GdTe2 (P4/nmm); ML-DFT-r2SCAN; μ_0M_s 0.01 T
TaSeO₅ (P1, No. 1); ML-r2SCAN+rVV10 shifted to the HSE06 gap; photovoltaic efficiency limit of a 0.5 μm film from direct optical transitions 0 %
SrY3Pt4 (I4/mmm); ML-DFT-r2SCAN; ratio of absorption cross-section to particle volume for a small sphere suspended in water at wavelengths of 400 to 700 nm 25 μm²/μm³
Sb₃PW₂S₁₆ (C2/m, No. 12); ML-r2SCAN+rVV10; estimated bandgap volume deformation potential α_V 1.3 eV